Ca3In3Sn2Pd4 [Fmm2]; ML-r2SCAN meta-GGA; formation energy per atom: -0.69 eV per atom
SmCo4Cu [P-6m2], (11-21) surface; ML-r2SCAN meta-GGA; workfunction: 3.81 eV
C14H8O3 [P2_12_12, No. 18], (032) face; ML-r2SCAN+rVV10; ionization energy: 5.62 eV
Zr [P63/mmc], dilute Pt solute; ML-r2SCAN meta-GGA; enthalpy of solution from the pure element: -1.28 eV
TiMnIrZn [F-43m]; ML-r2SCAN meta-GGA; predicted band gap: 0.00 eV
Ta19Se20 [P1]; ML-HSE06 hybrid DFT; predicted band gap: 0.00 eV
BeSiP2 [C2, No. 5]; ML-r2SCAN and r2SCAN+rVV10; ε(0): 9.9
Ca4Nb2O9 [P2_1/c, No. 14], niobium-site titanium, in the growth that favours it most; ML-r2SCAN with HSE06 band edges (remark: further charges may be stable); E_form (E_F at midgap): -0.26 eV
CuMg2InS4 [I-42m, No. 121], indium-site tin; ML-HSE06 hybrid DFT (remark: further charges may be stable); charge-state transition level (0/-) referenced to the VBM: 2.03 eV
rhodium sesquioxide [C2/m, No. 12], oxygen-site carbon; ML-r2SCAN meta-GGA (remark: further charges may be stable); charge-state transition level (0/-) referenced to the VBM: 1.34 eV
FrRbRaSrBi2 [Pmc2_1, No. 26], bismuth vacancy, in the growth that favours it most; ML-r2SCAN+rVV10 with HSE06 band edges (remark: further charges may be stable); E_form (E_F at midgap): 0.69 eV
TlBeCl3 [C2/m, No. 12]; ML-r2SCAN+rVV10; bulk modulus B: 20.0 GPa
a-GeSbSe (atomic ratio Ge:Sb:Se = 9:22:69); ML-r2SCAN+rVV10 (remark: a learned potential made the glass); formation energy relative to the pure elements: -0.14 eV per atom
Sr2La2MgTi3O12 [P1, No. 1]; ML-r2SCAN and HSE06; high-frequency dielectric constant: 4.79
GaSb/In0.6875Al0.3125As0.75Sb0.25 on GaSb(001); ML-HSE06 + SOC (remark: this method failed a lab check); conduction band step from GaSb to In0.6875Al0.3125As0.75Sb0.25: -0.46 eV
V15GaMo2W6 [P4mm, No. 99]; ML-r2SCAN meta-GGA; formation energy per atom: -0.07 eV per atom
P4/nmm BiOI(001) on P-4m2 CdZnTe2(100) [zincblende (110)]; ML-r2SCAN+rVV10 with HSE06 band edges; valence band step from CdZnTe2 to BiOI: -1.70 eV
Ba2Zr4Zn3Sn [P-4m2]; ML-r2SCAN meta-GGA; predicted band gap: 0.00 eV
Na3Eu(PO4)2 [C2/m, No. 12], (31-2) face, from the bulk band edges; ML-r2SCAN meta-GGA; ionization energy: 6.00 eV
As6ZnBi5 [Pmmn, No. 59]; ML-r2SCAN+rVV10, quasi-harmonic to first order; r²SCAN orientation-averaged coefficient of linear thermal expansion at 300 K: 14.0 ppm/°C
zirconium ditelluride (0001)/lithium bromide (100) interface; ML-r2SCAN+rVV10 with HSE06 band edges (remark: this method failed a lab check); n-type Schottky barrier height: 3.98 eV
Ta3MoO8 [Cm, No. 8]; ML-HSE06 hybrid DFT; predicted band gap: 0.37 eV
Cd4Te6O13F6 [P-1]; ML-HSE06 hybrid DFT; predicted band gap: 4.80 eV
dihafnium silicide (101)/indium monoselenide (0001) [P-6m2] interface; ML-r2SCAN+rVV10 with HSE06 band edges (remark: this method failed a lab check); n-type Schottky barrier height: 0.50 eV